Estimated by a model fitted to DFT

* hexagonal Ho(10-10) on a cubic Ir(111) substrate: ML-r²SCAN+rVV10 work of separation 4.84 J/m²